Estimates from a network trained on simulations for possibly hypothetical materials (not first-principles results):

77In2O3·23SiO2 glass
functional: ML-r2SCAN+rVV10
remark: a learned potential made the glass
density: 6.35 g/cm³

Sr3MgTaNbO9 (P3m1, #156)
functional: ML-r2SCAN
hole mass: 2.19 m_e